Estimated by a model fitted to DFT

hexagonal Ti3Al(10-10)/tetragonal BaHBr(001)
functional: ML-predicted r2SCAN+rVV10
remark: this method failed a lab check: work of separation
interface separation energy: 0.94 J m-2

cubic Ir(111)/W(111) (Im-3m)
functional: ML-predicted r2SCAN+rVV10
interface separation energy: 5.79 J m-2

tetragonal MnIr(112)/cubic YbIn(110)
functional: ML-predicted r2SCAN+rVV10
interface separation energy: 3.36 J m-2

hexagonal MnAs(10-10)/cubic GaAs(100)
functional: ML-predicted r2SCAN+rVV10
remark: this method failed a lab check: work of separation
interface separation energy: 1.51 J m-2

cubic ZrRu(100)/tetragonal CuGaS2(110)
functional: ML-predicted r2SCAN+rVV10
remark: this method failed a lab check: work of separation
interface separation energy: 2.62 J m-2

cubic Ni(100)/orthorhombic Cu3Sn(001)
functional: ML-predicted r2SCAN+rVV10
interface separation energy: 3.13 J m-2

Sb(0001)/Zr-terminated Zr2SnC(0001)
functional: ML-predicted r2SCAN+rVV10
remark: this method has passed no lab check, and failed one on pairs that react
work of interfacial separation per unit area: 2.79 J m-2

cubic Mo(110)/hexagonal Pd2Ge(11-21)
functional: ML-predicted r2SCAN+rVV10
interface separation energy: 3.73 J m-2